Rough figures, taken from calculations and perturbed at random

{"compound": "polar orthorhombic HfO2", "system": "Mg in place of one Hf atom paired with a H_i interstitial", "method": "approximate HSE06", "remark": "the host may rearrange around Mg_Hf(0)", "neutral binding energy [eV]": 5.01}
{"compound": "β-Si3N4", "system": "C on Si's site next to Mg on Si's site", "method": "approximate HSE06", "complex binding energy for total charge -1 [eV]": 1.05}
{"compound": "monoclinic ZrO2", "system": "Ti on Zr's site next to interstitial O", "method": "approximate HSE06", "binding energy (positive if they attract) (between neutral defects) [eV]": 0.21}
{"compound": "4H-SiC", "space_group": "P63mc", "system": "aluminum in place of one silicon atom paired with magnesium on the silicon site", "method": "approximate HSE06", "transition level above valence band (-2/-3) [eV]": 1.9}
{"compound": "quartz-type GeO2", "system": "P-on-Ge substitution with the V_O defect as its nearest neighbour", "method": "approximate HSE06", "remark": "P_Ge–v_O(0) is lower with its parts further apart", "thermodynamic charge transition level (+1/0) from the valence band [eV]": 4.94}
{"compound": "Si", "system": "-1 state of interstitial N, diamond-cubic", "method": "approximate HSE06", "migration barrier (in all three dimensions) [eV]": 0.5}
{"compound": "zinc-blende SiGe", "system": "Ga_Si substitutional defect paired with the C_Si substitutional defect at nearest-neighbour distance, an ordered alloy", "method": "approximate HSE06", "remark": "C_Si–Ga_Si(-1) can rearrange into a lower defect; C_Si(0) can rearrange into a lower defect", "neutral binding energy [eV]": -0.06}
{"compound": "zinc-blende ZnSe", "system": "substitutional Ni on the Zn sublattice diffusing with a Zn vacancy, q = -2, unpaired electrons: 2", "method": "approximate r2SCAN", "energy barrier for diffusion (excluding formation) (in all three dimensions) [eV]": 0.72}
{"compound": "wurtzite AlN", "space_group": "P63mc", "system": "H interstitial with substitutional Li on the Al site as its nearest neighbour", "method": "approximate HSE06", "binding energy (positive if they attract) (between neutral defects) [eV]": 4.48}
{"compound": "alpha-Al2O3", "space_group": "R-3c", "system": "complex of magnesium substituting for aluminum and a Cu_i interstitial", "method": "approximate HSE06", "remark": "the host may rearrange around Mg_Al–Cu_i(-2); Mg_Al–Cu_i can rearrange into a lower defect; the host may rearrange around Cu_i(-1)", "binding energy (positive if they attract) (Mg_Al(-1) + Cu_i(-1) → Mg_Al–Cu_i(-2)) [eV]": -0.14}
{"compound": "SrTiO3", "space_group": "I4/mcm", "system": "Ga migration by the interstitial mechanism, tetragonal, charge +3", "method": "approximate r2SCAN", "migration barrier (in all three dimensions) [eV]": 0.15}
{"compound": "LaAlO3", "system": "Cl_O + V_O complex in charge state +3, rhombohedral", "method": "approximate HSE06", "remark": "The guest and the vacancy have formal charges of one sign, so they may repel, and be kept together only by the definition", "migration barrier (in all three dimensions) [eV]": 1.34}
{"compound": "La2O3", "space_group": "P-3m1", "system": "-2 state of Si_La with a neighbouring V_La, hexagonal", "method": "approximate HSE06", "remark": "The lowest form's or the saddle's largest moves, in the smaller cell and then in HSE06, add up to over 0.8 Å, so HSE06's value is less sure", "rate-limiting migration barrier (within the (0 0 1) plane) [eV]": 2.32}
{"compound": "beta-Ga2O3", "system": "S_O-Zr_Ga complex", "method": "approximate HSE06", "binding energy in the neutral charge state [eV]": -0.65}
{"compound": "wurtzite GaN", "system": "Mn at a Ga site next to a Li atom at an interstitial site", "method": "approximate HSE06", "pair binding energy (Mn_Ga(0) + Li_i(+1) → Mn_Ga–Li_i(+1)) [eV]": 0.4}
{"compound": "zinc-blende GaSb", "system": "empty Ga lattice site adjacent to Te occupying one Sb site", "method": "approximate HSE06", "charge-neutral pair binding energy [eV]": 1.28}
{"compound": "bixbyite In2O3", "space_group": "Ia-3", "system": "Si substituting for In beside substitutional N on the O sublattice", "method": "approximate HSE06", "defect-pair binding energy for N_O(+3) + Si_In(+1) → N_O–Si_In(+4) [eV]": 1.07}